crystal; space group; system; method; remark; result
VCoPt₂; I4/mmm; -; ML-DFT (r2SCAN); -; bulk modulus 227 GPa
Li₂Zr₂U₂FeF₂₁; C2/c; -; ML-r2SCAN+U; -; electron effective mass m* 33 mₑ
Ca₃In₂Cu₉ (110) surface; P2₁/c; -; ML-r2SCAN+rVV10; -; workfunction 3.34 eV
In(101)/andalusite-type Al₂SiO₅(101) interface; -; -; ML-r2SCAN+rVV10; this method failed a lab check; W_sep 0.45 J/m2
P4/mbm V3B2(100) on F-43m InAs(110); -; -; ML-r2SCAN+rVV10; this method failed a lab check; W_sep 2.75 J/m2
Sn solute in hcp Co at 550 K; -; -; ML-DFT (r2SCAN); -; ΔG_seg (bulk → GB) -0.57 eV
Ca₂CuAuSn₂; P6̄m2; -; ML-r2SCAN+rVV10; -; bulk modulus 58 GPa
Y₃GaSi₃; Cmcm; -; ML-DFT (r2SCAN); -; estimated band gap 0.00 eV
Ba₃La(BiO₃)₃; R3̄; -; ML-PBE0; -; E_form -2.13 eV per atom
PtVGeC; P-3m1; (10-10) surface; ML-DFT (r2SCAN); -; workfunction 4.55 eV
a-SiO₂/(Tb,Nb)Ox/a-HfO₂ (Tb:Nb = 75:25 in the interlayer); -; -; ML-DFT (r2SCAN); "a learned potential made the glass; this method failed a lab check; the HfO2 is largely crystalline"; threshold voltage shift ΔVth -0.285 V
Cs2Ni3F8; C2/m; -; ML-hybrid DFT (HSE06); -; estimated band gap 5.84 eV
non-crystalline AlSiHfOxNy (Al:Si:Hf = 80:16:4, O:N = 52:48); -; -; ML-r2SCAN+rVV10; a learned potential made the glass; formation energy per atom -2.25 eV per atom
C₃H₅N₅; P2₁/c; -; ML-r2SCAN+rVV10; -; effective mass of a hole (m*h) 7.5 mₑ
TaWS₄ (101) surface; Pm; -; ML-r2SCAN+D4; -; surface energy γ 0.70 J/m2
SrHI (001) surface; P4/nmm; from the bulk band edges; ML-DFT (r2SCAN); -; ionisation energy 6.37 eV